Neither calculated nor measured, every value below is a machine-learned model's estimate of what the named method would find. Some random noise has been added.

According to ML-estimated DFT (r2SCAN), the dopant segregation energy for Te on a host lattice site at the plane of contact between Mn₅Ge₃ and SiGe (110) (remark: an idealized interface) equals -2.1 eV.
The ML-estimated hybrid DFT (HSE06) data give the binding energy E_b (> 0 is attractive) for neutral pair from neutral constituents for interstitial vanadium next to substitutional Mn in α-germanium as 3.1 eV.
The entry for NiSi₂ on Si (110) with one Mg atom in place of a host Si atom at the interface (remark: an idealized interface) records the ML-estimated DFT (r2SCAN) segregation energy (final minus initial energy as the dopant leaves the semiconductor interior for the best interface site) as -3.24 eV.
Evaluating the binding energy (positive = bound) for neutral pair from neutral constituents for the complex formed by substitutional Ga on the Ge site and substitutional Fe on the Si site in zinc-blende Si₀.₅Ge₀.₅ (ordered alloy) with ML-estimated hybrid DFT (HSE06) gives about 0.2 eV.
